Q: What does ML-DFT (r2SCAN) give for Ag at infinite dilution in aluminium?
A: The solution energy E_sol (elemental solute reference) is 0.2 eV.

Task: estimate the ML-DFT (r2SCAN) result for Y at infinite dilution in gold.
Answer: solution energy E_sol (elemental solute reference) -2.7 eV

Q: What does ML-DFT (r2SCAN) give for Si at infinite dilution in elemental tin in I4/mmm?
A: The solution energy E_sol (elemental solute reference) is 1.0 eV.

Task: estimate the ML-DFT (r2SCAN) result for Ir at infinite dilution in elemental manganese in Im-3m.
Answer: solution energy E_sol (elemental solute reference) -1.0 eV